Values estimated by a neural network for known or invented materials:

Calculations on La2Y2Ge3Ir2 (C2/m) with ML-DFT (r2SCAN) yield a predicted VBM–CBM gap of 0.0 eV.